formula, theory, remark, ideal work of separation (W_sep) [J/m2]
"ZnIn₂Se₄(100) [I4̄] deposited on SrMg₂Sb₂(0001) [P3̄m1], coincidence cell 2", ML-r²SCAN+rVV10, this method failed a lab check, 0.42
NbSe₂(0001) [P6₃/mmc] deposited on SrZrO₃(010) [Pnma], ML-r²SCAN+rVV10, this method failed a lab check, 0.55
"HoHg(110) [Pm3̄m] deposited on K₂PtS₂(011) [Immm], coincidence cell 2", ML-r²SCAN+rVV10, this method failed a lab check, 0.80
AlF₃(011̄2) [R3̄c] deposited on ZnGa₂O₄(111) [Fd3̄m], ML-r²SCAN+rVV10, this method failed a lab check, 0.91
CaCN₂(011̄2) [R3̄m] deposited on Al₄C₃(0001) [R3̄m], ML-r²SCAN+rVV10, this method failed a lab check, 0.65
YSi(111) [Cmcm] deposited on Sr₃Sn₂O₇(100) [Cmcm], ML-r²SCAN+rVV10, this method failed a lab check, 0.95
Fd-3m Ti2C(111) on P-3m1 ZrSe2(0001), ML-r²SCAN+rVV10, this method failed a lab check, 2.29
TiN(100) [Fm3̄m] deposited on Ge₂ON₂(110) [Cmc2₁], ML-r²SCAN+rVV10, this method failed a lab check, 1.91
I4/mmm Ba2ZrO4(110) on Pnma GeS(100), ML-r²SCAN+rVV10, this method failed a lab check, 0.67
P-3m1 Sc2C(01-11) on R-3m NaInS2(10-14), ML-r²SCAN+rVV10, this method failed a lab check, 1.58
Ta(110) [Im3̄m] deposited on KTaO₃(100) [Pm3̄m], ML-r²SCAN+rVV10, this method failed a lab check, 1.05
"Mo₂GaC(0001) [P6₃/mmc] deposited on Si(110) [Fd3̄m], coincidence cell 2", ML-r²SCAN+rVV10, this method failed a lab check, 4.31